compound; theory; remark; predicted optical band gap (Tauc) [eV]
melt-quenched amorphous La-O-N (N/(N+O) = 0.1); ML-r²SCAN with HSE06's shift; "a learned potential made the glass; this method failed a lab check"; 3.26
melt-quenched amorphous Sb–Te–Se (46 at.% Sb, 31 at.% Te and 23 at.% Se); ML-r²SCAN with HSE06's shift; "a learned potential made the glass; this method failed a lab check"; 0.72
melt-quenched amorphous Ge–Te–Se (35 at.% Ge, 22 at.% Te and 43 at.% Se); ML-r²SCAN with HSE06's shift; "a learned potential made the glass; this method failed a lab check"; 0.95
melt-quenched amorphous aluminum zirconium scandium oxide (Zr/(Al+Zr+Sc) = 0.11, Sc/(Al+Zr+Sc) = 0.06); ML-r²SCAN with HSE06's shift; "a learned potential made the glass; this method failed a lab check"; 5.70
melt-quenched amorphous germanium titanium silicon oxide (Ti/(Ge+Ti+Si) = 0.38, Si/(Ge+Ti+Si) = 0.1); ML-r²SCAN with HSE06's shift; "a learned potential made the glass; this method failed a lab check"; 4.65
melt-quenched amorphous Ti-Al-Si-Zr-O-N (cation ratio Ti:Al:Si:Zr = 34:34:21:11, N/(N+O) = 0.45); ML-r²SCAN with HSE06's shift; "a learned potential made the glass; this method failed a lab check"; 3.37
melt-quenched amorphous AlAsS (atomic ratio Al:As:S = 20:20:60); ML-r²SCAN with HSE06's shift; "a learned potential made the glass; this method failed a lab check"; 2.31
melt-quenched amorphous Sn-Zr-O-N (cation ratio Sn:Zr = 70:30, N/(N+O) = 0.72); ML-r²SCAN with HSE06's shift; "a learned potential made the glass; this method failed a lab check"; 2.01